Crystal & Theory & Remark & Result \\
\hline
Ge$_{0.875}$Si$_{0.125}$–In$_{0.125}$Ga$_{0.875}$As$_{0.6875}$Sb$_{0.3125}$ heterointerface, coherently strained to (001)-oriented Al$_{0.875}$Ga$_{0.125}$As & ML-HSE06+SOC & this method failed a lab check & CBM of In$_{0.125}$Ga$_{0.875}$As$_{0.6875}$Sb$_{0.3125}$ relative to Si$_{0.125}$Ge$_{0.875}$ -0.07 eV \\
Al$_{0.6875}$Ga$_{0.3125}$As$_{0.4375}$P$_{0.5625}$–Al$_{0.6875}$In$_{0.3125}$P heterointerface, coherently strained to (001)-oriented In$_{0.625}$Al$_{0.375}$P & ML-HSE06+SOC & this method failed a lab check & CBM of In$_{0.3125}$Al$_{0.6875}$P relative to Al$_{0.6875}$Ga$_{0.3125}$As$_{0.4375}$P$_{0.5625}$ -0.01 eV \\
Ga$_{0.4375}$In$_{0.5625}$As–Ga$_{0.9375}$Al$_{0.0625}$Sb heterointerface, coherently strained to (001)-oriented AlAs$_{0.25}$Sb$_{0.75}$ & ML-HSE06+SOC & this method failed a lab check & CBM of Al$_{0.0625}$Ga$_{0.9375}$Sb relative to In$_{0.5625}$Ga$_{0.4375}$As 0.89 eV \\
Si–Ga$_{0.5}$Al$_{0.5}$As heterointerface, coherently strained to (001)-oriented AlP & ML-HSE06+SOC & this method failed a lab check & CBM of Al$_{0.5}$Ga$_{0.5}$As relative to Si 0.40 eV \\